These calculated values have been blurred a little, so none is exact.

The approximate r²SCAN value of the lowest energy found relative to the nearest-neighbour configuration for defects 3.53 Å apart in charge state 0 for As_Si-N_O in α-quartz silica (No. 154) is about 1.5 eV.
Estimated migration barrier within the (0 0 1) plane for Sb migration by the interstitial mechanism in BN (P63/mmc, hexagonal, charge +1, unpaired electrons: 2) (approximate r²SCAN): 0.09 eV.
With approximate r²SCAN, the E(+3/+2) - E_VBM for B_N-Mg_B in hexagonal boron nitride (remark: B_N–Mg_B(+3) may not be converged) is 0.57 eV.
The short answer is that the approximate r²SCAN+rVV10 with HSE06 band edges Ev(AgTaF₆) - Ev(BAs) for P42/mcm AgTaF6(102) on F-43m BAs(110) is -2.0 eV.
For the E(+1/0) - E_VBM for Li_Ga-N_O in monoclinic gallium oxide, the approximate PBE0 value is about 2.6 eV.
We consider S_P-Hᵢ in InP (indium phosphide), for which the approximate HSE06 pair binding energy (neutral pair from neutral constituents, isolated defects minus complex) is about 0.98 eV.
